| Crystal | Theory | Result |
|---|---|---|
| TiS2/1L WS2 junction | ML-r2SCAN+rVV10 | unrelaxed W_sep 0.28 J m-2 |
| LaOs2 on AlGaN2(0001) | ML-r2SCAN | γ_int 0.45 J m-2 |